Estimated by a model fitted to DFT

{"formula": "film of orthorhombic Sr2Nb2O7(010) on cubic BaO(100)", "xc": "surrogate r2SCAN+rVV10", "work of separation W_sep [J/m^2]": 0.81}
{"formula": "I4/mmm MoSi2(001) on Pn-3m SiC2N4(110)", "xc": "surrogate r2SCAN+rVV10", "remark": "this method failed a lab check: work of separation", "work of separation W_sep [J/m^2]": 0.98}
{"formula": "film of cubic Co2MnSi(211) on tetragonal CuGaS2(110)", "xc": "surrogate r2SCAN+rVV10", "remark": "this method failed a lab check: work of separation", "work of separation W_sep [J/m^2]": 1.66}
{"formula": "Os(0001) on a Ti-terminated 312 MAX-type Ti3SiC2(0001) substrate", "xc": "surrogate r2SCAN+rVV10", "remark": "this method has passed no lab check, and failed one on pairs that react", "work of separation W_sep [J/m^2]": 5.7}
{"formula": "TiN(001) on an orthorhombic perovskite-type CaTiO3(001) substrate", "xc": "surrogate r2SCAN+rVV10", "remark": "this method failed a lab check: a work of adhesion's change between two substrates", "work of separation W_sep [J/m^2]": 1.35}
{"formula": "film of tetragonal CsAuCl3(001) on β-In2S3(001)", "xc": "surrogate r2SCAN+rVV10", "work of separation W_sep [J/m^2]": 0.21}
{"formula": "film of rhombohedral Ni3S2(01-12) on rhombohedral Pd20Te7(01-12)", "xc": "surrogate r2SCAN+rVV10", "work of separation W_sep [J/m^2]": 2.1}
{"formula": "film of fcc Pt(100) on hexagonal HfB2(11-20)", "xc": "surrogate r2SCAN+rVV10", "work of separation W_sep [J/m^2]": 5.55}
{"formula": "film of TiSi2(010) [Cmcm] on TaN(11-20) [P-6m2]", "xc": "surrogate r2SCAN+rVV10", "work of separation W_sep [J/m^2]": 3.63}
{"formula": "film of tetragonal FePt(001) on trigonal MgAl2C2(10-11)", "xc": "surrogate r2SCAN+rVV10", "remark": "this method failed a lab check: work of separation", "work of separation W_sep [J/m^2]": 2.13}
{"formula": "film of hexagonal YB2(10-10) on CrB-type NiB(010)", "xc": "surrogate r2SCAN+rVV10", "work of separation W_sep [J/m^2]": 3.9}
{"formula": "P63/mmc Ru(0001) on P-3m1 SrMg2As2(10-11)", "xc": "surrogate r2SCAN+rVV10", "remark": "this method failed a lab check: work of separation", "work of separation W_sep [J/m^2]": 1.66}